Estimates for ideal, clean interfaces

film of Pd5B2(100) [C2/c] on Nb(100) [Im-3m]; ML-r2SCAN+rVV10; interface separation energy: 4.1 J/m²
P4/nmm TaMoN(001) on Pm-3m ScPt(110); ML-r2SCAN+rVV10; interface separation energy: 1.8 J/m²
I4/mcm CuAl2(110) on Pm-3m AuZn(110); ML-r2SCAN+rVV10; interface separation energy: 2.3 J/m²
I4/mmm Gd2BiO2(103) on P63/mmc AlTi4N3(0001); ML-r2SCAN+rVV10; interface separation energy: 3.1 J/m²
film of CoSn2(110) [I4/mcm] on TbMg(111) [Pm-3m]; ML-r2SCAN+rVV10; interface separation energy: 3 J/m²
film of Ge(100) [Fd-3m] on SrTiN2(001) [P4/nmm]; ML-r2SCAN+rVV10; interface separation energy: 1.7 J/m²
Bi(0001) in contact with VSi2(0001); ML-r2SCAN+rVV10 (remark: this method has passed no lab check, and failed one on pairs that react); work of interfacial separation per unit area: 1 J/m²
film of TaN(11-20) [P-62m] on BaHCl(101) [P4/nmm]; ML-r2SCAN+rVV10 (remark: this method failed a lab check: work of separation); interface separation energy: 0.6 J/m²